{"compound": "PbTe (110) (Fm-3m)/InGaO3 (0001) (P63/mmc)", "method": "ML-r²SCAN+rVV10", "shortest interatomic distance across the interface [Å]": 2.4}
{"compound": "BaSe3 (100) (P-421m)/CsPbBr3 (010) (Pnma)", "method": "ML-r²SCAN+rVV10", "shortest interatomic distance across the interface [Å]": 2.9}
{"compound": "TaN (11-20) (P-62m)/AlF3 (01-12) (R-3c)", "method": "ML-r²SCAN+rVV10", "shortest interatomic distance across the interface [Å]": 2.0}
{"compound": "NiSi2 (111) (Fm-3m)/La2O3 (01-11) (P-3m1)", "method": "ML-r²SCAN+rVV10", "shortest interatomic distance across the interface [Å]": 1.7}
{"compound": "CuTe (001) (Pmmn)/YInO3 (11-20) (P63cm)", "method": "ML-r²SCAN+rVV10", "shortest interatomic distance across the interface [Å]": 3.1}
{"compound": "CaZnF4 (112) (I41/a)/BiVO4 (110) (C2/c)", "method": "ML-r²SCAN+rVV10", "shortest interatomic distance across the interface [Å]": 2.1}
{"compound": "Ta2N (10-10) (P-31m)/Si3N4 (0001) (P63/m)", "method": "ML-r²SCAN+rVV10", "shortest interatomic distance across the interface [Å]": 1.9}
{"compound": "HfRu (110) (Pm-3m)/SrO (100) (Fm-3m)", "method": "ML-r²SCAN+rVV10", "shortest interatomic distance across the interface [Å]": 2.1}
{"compound": "Ba3SiO5 (001) (I4/mcm)/GaPO4 (0001) (P3121)", "method": "ML-r²SCAN+rVV10", "shortest interatomic distance across the interface [Å]": 1.7}
{"compound": "ZrTe5 (021) (Cmcm)/SnO2 (101) (P42/mnm)", "method": "ML-r²SCAN+rVV10", "shortest interatomic distance across the interface [Å]": 2.1}
{"compound": "Ti5Si3 (10-10) (P63/mcm)/Bi4Ge3O12 (110) (I-43d)", "method": "ML-r²SCAN+rVV10", "shortest interatomic distance across the interface [Å]": 1.9}
{"compound": "MoO3 (100) (Pnma)/SiO2 (01-11) (P3221)", "method": "ML-r²SCAN+rVV10", "shortest interatomic distance across the interface [Å]": 1.6}
{"compound": "BaTe (100) (Fm-3m)/Ba3In2O6 (001) (I4/mmm)", "method": "ML-r²SCAN+rVV10", "shortest interatomic distance across the interface [Å]": 2.7}
{"compound": "CuAlO2 (01-12) (R-3m)/La2O3 (0001) (P-3m1)", "method": "ML-r²SCAN+rVV10", "shortest interatomic distance across the interface [Å]": 1.9}
{"compound": "MgPSe3 (0001) (R-3)/TiO2 (101) (I41/amd)", "method": "ML-r²SCAN+rVV10", "shortest interatomic distance across the interface [Å]": 3.1}
{"compound": "GeTe (110) (Fm-3m)/Nb3Te (100) (Pm-3n)", "method": "ML-r²SCAN+rVV10", "shortest interatomic distance across the interface [Å]": 2.7}
{"compound": "MoS2 (0001) (P63/mmc)/Ti5Se4 (110) (I4/m)", "method": "ML-r²SCAN+rVV10", "shortest interatomic distance across the interface [Å]": 2.7}
{"compound": "NbGe2 (0001) (P6222)/SrZn2P2 (0001) (P-3m1)", "method": "ML-r²SCAN+rVV10", "shortest interatomic distance across the interface [Å]": 2.5}
{"compound": "AlN (10-10) (P63mc)/RbO (001) (Immm)", "method": "ML-r²SCAN+rVV10", "shortest interatomic distance across the interface [Å]": 3.2}
{"compound": "Bi2S3 (100) (Pnma)/RbSmO2 (0001) (R-3m)", "method": "ML-r²SCAN+rVV10", "shortest interatomic distance across the interface [Å]": 3.3}
{"compound": "BaZnO2 (10-10) (P3121)/PbTi3O7 (001) (P21/m)", "method": "ML-r²SCAN+rVV10", "shortest interatomic distance across the interface [Å]": 1.8}
{"compound": "TaNi2 (001) (I4/mmm)/Fe (110) (Im-3m)", "method": "ML-r²SCAN+rVV10", "shortest interatomic distance across the interface [Å]": 2.3}
{"compound": "TaRu (101) (P4/mmm)/LaOCl (001) (P4/nmm)", "method": "ML-r²SCAN+rVV10", "shortest interatomic distance across the interface [Å]": 2.5}
{"compound": "ZnS (110) (F-43m)/PtS2 (0001) (P-3m1)", "method": "ML-r²SCAN+rVV10", "shortest interatomic distance across the interface [Å]": 3.2}
{"compound": "HoMg (100) (Pm-3m)/Ga2Se3 (010) (Cc)", "method": "ML-r²SCAN+rVV10", "shortest interatomic distance across the interface [Å]": 2.7}
{"compound": "PdSb2 (110) (Pa-3)/Ti3InN (110) (Pm-3m)", "method": "ML-r²SCAN+rVV10", "shortest interatomic distance across the interface [Å]": 2.6}
{"compound": "P21/c Ca3WO6(010) on P42/mnm TiO2(101)", "method": "ML-r²SCAN+rVV10", "shortest interatomic distance across the interface [Å]": 1.8}
{"compound": "MoO2 (010) (P21/c)/Sr2NI (10-11) (R-3m)", "method": "ML-r²SCAN+rVV10", "shortest interatomic distance across the interface [Å]": 2.6}
{"compound": "Fm-3m InTe(111) on P41212 SiO2(100)", "method": "ML-r²SCAN+rVV10", "shortest interatomic distance across the interface [Å]": 2.1}
{"compound": "ThP (100) (Fm-3m)/Co2Al9 (011) (P21/c)", "method": "ML-r²SCAN+rVV10", "shortest interatomic distance across the interface [Å]": 2.3}
{"compound": "HfB2 (11-20) (P6/mmm)/Hf2S (0001) (P63/mmc)", "method": "ML-r²SCAN+rVV10", "shortest interatomic distance across the interface [Å]": 2.4}
{"compound": "Fm-3m KBr(100) on I4/mmm WSi2(001)", "method": "ML-r²SCAN+rVV10", "shortest interatomic distance across the interface [Å]": 3.0}